Estimated by a model fitted to DFT

compound, symmetry, case, method, remark, result
diamond cubic Si, Fd-3m, interstitial Fe next to interstitial Si, ML-HSE06, -, complex binding energy (positive means attraction) for neutral defects 1.55 eV
monoclinic hafnium dioxide, "P2_1/c, #14", N_O-Co_i complex, surrogate HSE06, -, complex binding energy (positive means attraction) for (N_O-Co_i)^2- formed from N_O^- + Co_i^- 0.1 eV
cubic indium sesquioxide, -, I_O-H_i complex, estimated HSE06, -, complex binding energy (positive means attraction) for (I_O-H_i)^2+ formed from I_O^+ + H_i^+ -0.24 eV
sinoite (disilicon dinitride oxide), -, P_Si-Na_i complex, estimated HSE06, shallow levels aren't counted, (0/2+) charge transition level above the VBM 3.4 eV